Surrogate-model predictions

Formula, Functional, Remark, Result
C15 YRh₂(100)/hexagonal ScB₂(112̄0) interface, surrogate r2SCAN+rVV10, -, separation work 4.14 J/m2
Na(110) on top of Al₂O₃(112̄0) (corundum structure), surrogate r2SCAN+rVV10, this method failed a lab check: a work of adhesion's change between two substrates, ideal work of separation (W_sep) 0.88 J/m2